Q: What does ML-r2SCAN+rVV10 give for trigonal CsRb<sub>2</sub>F<sub>3</sub> (P-3m1)?
A: The effective mass of conduction electrons within the a–b plane is 0.5 mₑ.

Task: estimate the ML-r2SCAN+rVV10 result for Ca4P2O (I4/mmm).
Answer: effective mass of conduction electrons within the a–b plane 0.27 mₑ

Q: What does ML-r2SCAN+rVV10 give for rhombohedral Li<sub>4</sub>LaCe<sub>3</sub>Te<sub>8</sub> (R-3m)?
A: The effective mass of conduction electrons within the a–b plane is 7 mₑ.

Q: What does ML-r2SCAN+rVV10 give for tetragonal (AsF<sub>4</sub>)(IF<sub>2</sub>) (P-42<sub>1</sub>m)?
A: The effective mass of conduction electrons within the a–b plane is 2.2 mₑ.